| Compound | Symmetry | Case | Functional | Remark | Result |
|---|---|---|---|---|---|
| Sc$_3$Co$_{20}$B$_6$ | Fm-3m | Co and Sc on each other's sites, charge: 0 | ML-DFT (r2SCAN) | - | energy to exchange two nearby atoms 0.77 eV |
| Rb$_2$Pd$_3$Se$_4$ | Fddd | P-for-Se substitution (PSe) | ML-DD-RSH-CAM | further charges may be stable | transition level above valence band (+1/0) 0.29 eV |
| NpOBr | P4/nmm | - | ML-r2SCAN+rVV10 | - | mean electron effective mass 2.41 m_e |
| ScNiGa2 on GaN(0001) | - | - | ML-r2SCAN with HSE06 band edges | this method failed a lab check | electron barrier 0.95 eV |